Properties predicted by machine learning for real and hypothetical materials (not first-principles results)

- Zn2Ge2AsP3 (space group C2): ML-DFT-r2SCAN E_form -0.3 eV per atom